# Values estimated by a neural network for real and hypothetical materials

Calculations on YPb2 on GaN(000-1) with ML-r2SCAN with HSE06 band edges (remark: this method failed a lab check) yield an n-type Schottky barrier height of 0.60 eV.
With ML-r2SCAN with HSE06 band edges, we obtain for a film of TiGa3 on H-terminated diamond (111) (remark: this method failed a lab check) an n-type Schottky barrier height of 4.85 eV.
With ML-r2SCAN with HSE06 band edges, we obtain for a film of MoNi4 on Ga2AsSb (110) (remark: this method failed a lab check) an n-type Schottky barrier height of 0.10 eV.
With ML-r2SCAN with HSE06 band edges, we obtain for a film of Co on AlGaN2 (10-10) (remark: this method failed a lab check) an n-type Schottky barrier height of 2.08 eV.
Calculations on a film of ScP on Ge (100) with ML-r2SCAN with HSE06 band edges (remark: this method failed a lab check) yield an n-type Schottky barrier height of 0.36 eV.
With ML-r2SCAN with HSE06 band edges, we obtain for a film of ZrGa2 on N-terminated diamond (111) (remark: this method failed a lab check) an n-type Schottky barrier height of 1.08 eV.
With ML-r2SCAN with HSE06 band edges, we obtain for a film of PtBi on AlN (000-1) (remark: this method failed a lab check) an n-type Schottky barrier height of 3.74 eV.
With ML-r2SCAN with HSE06 band edges, we obtain for a film of FeNi3 on 3C-SiC (110) (remark: this method failed a lab check) an n-type Schottky barrier height of 0.65 eV.